Estimates, from a fitted model

Columns: ML-estimated band gap [eV]; ML-estimated shear modulus [GPa]; ML-estimated zero-frequency dielectric constant
Cd₀.₅₈Mn₀.₄₂S: 2.59 18.5 10.6
Mg0.4Zn0.6PtN2O6: 2.68 23.4 6.6
MnSb₆O₁₀: 2.66 23.5 13.1
SrSiS₄As₂: 2.35 16.7 14.5
Ag₀.₉Au₀.₁Br: 2.39 8.6 11.5
Ba₀.₄Sr₁.₆TaInO₆: 4.05 78 23.8
K₂Hg₃Si₂S₈ [#5]: 2.85 12.9 12.5
Sb₁.₈₇Cu₀.₁₃S₃: 1.41 15.6 58
K0.98Na0.02H [Fm-3m]: 5.08 10.1 7.9
Ba₀.₈₃Ge₀.₁₇Sb₄Te₇: 0.40 17.9 149
KGdMo₁.₈W₀.₂O₈: 3.83 25.1 10.5
La₃AsSe₅Br₂: 2.04 20.8 15.3
RbAsS₂: 2.41 7.4 10.0
Pr₂.₉₁Er₀.₀₉WO₆Cl₃: 3.47 48.5 18.3
Mg0.82Cd0.18Se: 3.33 16.0 7.4
Ba₁.₄₄Sr₀.₅₆TiO₄: 4.49 41.7 18.1